Estimated by a model fitted to DFT

## baddeleyite-type hafnia, Si_Hf–Si_O center
ML-predicted HSE results
remark: shallow levels aren't counted
(+6/+4) defect level above the top of the valence band: 1.75 eV

## 4H-silicon carbide, F_i–Ni_i center
ML-predicted HSE results
remark: shallow levels aren't counted
(+1/0) defect level above the top of the valence band: 0.98 eV

## α-aluminum oxide in R-3c, Ge_Al–F_i center
ML-predicted HSE results
remark: shallow levels aren't counted
(+2/+1) defect level above the top of the valence band: 0.28 eV